P42/ncm AuI(001) on C2/m BiSe2(100)
functional: ML-r2SCAN+rVV10
remark: this method failed a lab check
interfacial work of separation: 0.3 J m-2

beryllium phosphide in P-3m1, beryllium vacancy (V_Be), in the growth that favours it most
functional: ML-r2SCAN+rVV10 with HSE06 band edges
remark: further charges may be stable
energy of defect formation with the Fermi level at the gap centre: 0.5 eV

MoS2(0001) [R3m] grown on CsH(100) [Fm-3m]
functional: ML-r2SCAN+rVV10 with HSE06 band edges
valence band offset ΔEv (positive if lower in the substrate): -0.7 eV

GaN–a-Sr0.9Mg0.1O interface
functional: ML-r2SCAN with hybrid band edges
remark: a learned potential made the glass; this method failed a lab check
ΔEc (insulator relative to the semiconductor): 1.1 eV

ordered Mg0.5Zn0.5Te0.75Se0.25 (30-1) in C2, from the bulk band edges
functional: ML-HSE06 hybrid DFT
valence band maximum below the vacuum level: 6.1 eV

InxGa1−xAs (x = 0.75)/Al0.5Ga0.5As0.25Sb0.75 interface, (001) orientation, at the in-plane lattice constant of GaSb
functional: ML-HSE06 + spin-orbit coupling
remark: this method failed a lab check
conduction band offset ΔEc (positive if lower in the first layer): 1.1 eV

MgMnTe2 in I-42d
functional: ML-HSE06 hybrid DFT
estimated energy gap: 3.1 eV

Au3SeF in R3m
functional: ML-r2SCAN+rVV10
me*: 0.5 m₀